# Properties predicted by machine learning

## Pd5In3 on a Si(001) substrate
ML-DFT-r2SCAN results
interfacial energy σ: 0.4 J m⁻²

## HfW2 on an O-terminated diamond(001) substrate
ML-DFT-r2SCAN results
interfacial energy σ: -3.9 J m⁻²

## ScCo on an InP(001) substrate
ML-DFT-r2SCAN results
interfacial energy σ: -0.6 J m⁻²

## YIr2 on a 6H-SiC(000-1) substrate
ML-DFT-r2SCAN results
interfacial energy σ: 1.2 J m⁻²

## La3Sn7 on a 6H-SiC(000-1) substrate
ML-DFT-r2SCAN results
interfacial energy σ: 1.5 J m⁻²

## YH2 on a Si(001) substrate
ML-DFT-r2SCAN results
interfacial energy σ: 0.3 J m⁻²

## Nb on an In2AsP(001) substrate
ML-DFT-r2SCAN results
interfacial energy σ: -0.5 J m⁻²

## ErPt2 on a 3C-SiC(001) substrate
ML-DFT-r2SCAN results
interfacial energy σ: 1.1 J m⁻²

## TiNi3 on an InGaP2(001) substrate
ML-DFT-r2SCAN results
interfacial energy σ: 0.6 J m⁻²

## Au3Cu on an In2AsP(001) substrate
ML-DFT-r2SCAN results
interfacial energy σ: 0.5 J m⁻²

## TiPdGe on a ZnO(0001) substrate
ML-DFT-r2SCAN results
interfacial energy σ: -1.6 J m⁻²

## NbB on a GaAs(001) substrate
ML-DFT-r2SCAN results
interfacial energy σ: 1.6 J m⁻²

## Zr on an AlGaN2(000-1) substrate
ML-DFT-r2SCAN results
interfacial energy σ: -3.1 J m⁻²

## LaGe on a ZnSe(001) substrate
ML-DFT-r2SCAN results
interfacial energy σ: -1.3 J m⁻²

## YGa on a SiGe(110) substrate
ML-DFT-r2SCAN results
interfacial energy σ: -0.1 J m⁻²

## HfRu on a ZnS(001) substrate
ML-DFT-r2SCAN results
interfacial energy σ: 0.7 J m⁻²

## GdSi on an InGaAs2(001) substrate
ML-DFT-r2SCAN results
interfacial energy σ: -0.5 J m⁻²

## TaPd3 on an InGaP2(001) substrate
ML-DFT-r2SCAN results
interfacial energy σ: 0.4 J m⁻²

## Ta2Ni on diamond(110)
ML-DFT-r2SCAN results
interfacial energy σ: 3.5 J m⁻²

## NbAl3 on SiGe(110)
ML-DFT-r2SCAN results
interfacial energy σ: 1.3 J m⁻²

## Au3Cu on a Si(111) substrate, with Zn segregation
ML-DFT-r2SCAN results
interfacial energy σ: 0.4 J m⁻²

## Ti3Ir on a Si(111) substrate, with Hf segregation
ML-DFT-r2SCAN results
interfacial energy σ: -0.2 J m⁻²

## GdB6 on ZnSe(001)
ML-DFT-r2SCAN results
interfacial energy σ: 0.2 J m⁻²

## PtSn2 on 6H-SiC(000-1)
ML-DFT-r2SCAN results
interfacial energy σ: 1.5 J m⁻²

## HfB2 on O-terminated diamond(111)
ML-DFT-r2SCAN results
interfacial energy σ: -5.3 J m⁻²

## Sc3CoC4 on Si(001), with segregated Ga
ML-DFT-r2SCAN results
interfacial energy σ: 0.4 J m⁻²

## ScSe on a ZnO(10-10) substrate
ML-DFT-r2SCAN results
interfacial energy σ: -3.2 J m⁻²

## GdB6 on a SiGe(110) substrate
ML-DFT-r2SCAN results
interfacial energy σ: 1.3 J m⁻²

## CuAl on a N-terminated diamond(001) substrate
ML-DFT-r2SCAN results
interfacial energy σ: 2.3 J m⁻²

## MgIn on AlGaSb2(001)
ML-DFT-r2SCAN results
interfacial energy σ: 0.3 J m⁻²

## CuZn on a Si(001) substrate
ML-DFT-r2SCAN results
interfacial energy σ: 1.1 J m⁻²

## ScNi2 on a GaSb(110) substrate
ML-DFT-r2SCAN results
interfacial energy σ: 0.3 J m⁻²